Values estimated by a neural network for real and hypothetical materials (not first-principles results)

Task: estimate the ML-HSE result for a sodium vacancy (V(Na)) in Na2MgSnS4 [No. 82] (remark: further charges may be stable).
Answer: acceptor ionization energy (1-/0) 0.8 eV

Q: What does ML-HSE give for magnesium-site cobalt (Co(Mg)) in CaMg2Bi2 [No. 164] (remark: further charges may be stable)?
A: The acceptor ionization energy (1-/0) is 0.5 eV.

Task: estimate the ML-HSE result for a selenium-on-indium antisite (Se(In)) in Tl2In4GeSe8 [No. 4] (remark: further charges may be stable).
Answer: acceptor ionization energy (1-/0) 0.7 eV

Task: estimate the ML-HSE result for selenium-site nitrogen (N(Se)) in RuSe2 [No. 98] (remark: further charges may be stable).
Answer: acceptor ionization energy (1-/0) 0.7 eV

Task: estimate the ML-DD-RSH-CAM result for silver-site vanadium in Ag4SnSe5 [No. 1] (remark: further charges may be stable).
Answer: acceptor ionization energy (1-/0) 1.3 eV

Task: estimate the ML-r²SCAN with HSE06 band edges result for lanthanum-site zirconium (Zr(La)) in double perovskite La2MgPtO6 (remark: further charges may be stable).
Answer: acceptor ionization energy (1-/0) 2.8 eV

Task: estimate the ML-HSE result for silicon-site aluminum (Al(Si)) in CuInSiS4 [No. 82] (remark: further charges may be stable).
Answer: acceptor ionization energy (1-/0) 0.4 eV

Q: What does ML-HSE give for C on Ga's site in GaAs [F-43m] (remark: further charges may be stable)?
A: The acceptor ionization energy (1-/0) is 1.1 eV.

Task: estimate the ML-r²SCAN with HSE06 band edges result for a calcium-on-bismuth antisite (Ca(Bi)) in Ca2BiNbO6 [No. 36] (remark: further charges may be stable).
Answer: acceptor ionization energy (1-/0) 1.0 eV

Task: estimate the ML-r²SCAN with HSE06 band edges result for a lithium-on-calcium antisite (Li(Ca)) in CaLiScS3 [No. 11] (remark: further charges may be stable).
Answer: acceptor ionization energy (1-/0) 0.3 eV

Task: estimate the ML-HSE result for Nb on W's site in WO(P2O7) [C2/m] (remark: further charges may be stable).
Answer: acceptor ionization energy (1-/0) 1.2 eV

Task: estimate the ML-DD-RSH-CAM result for Cl on O's site in Ba2InGaO5 [Imma] (remark: further charges may be stable).
Answer: acceptor ionization energy (1-/0) 4.0 eV

Q: What does ML-DD-RSH-CAM give for a vanadium vacancy (Vac(V)) in MgV2Ag2Hg2Te6 [No. 198] (remark: further charges may be stable)?
A: The acceptor ionization energy (1-/0) is 0.5 eV.

Q: What does ML-r²SCAN with HSE06 band edges give for a hydrogen vacancy (V(H)) in CaNH [No. 62] (remark: further charges may be stable)?
A: The acceptor ionization energy (1-/0) is 1.0 eV.

Task: estimate the ML-r²SCAN+rVV10 with HSE06 band edges result for selenium-site fluorine (F(Se)) in CsTeSe3 [No. 14] (remark: further charges may be stable).
Answer: acceptor ionization energy (1-/0) 0.4 eV

Task: estimate the ML-r²SCAN+rVV10 with HSE06 band edges result for B on Se's site in RbGe4BSe10 [I-4] (remark: further charges may be stable).
Answer: acceptor ionization energy (1-/0) 1.5 eV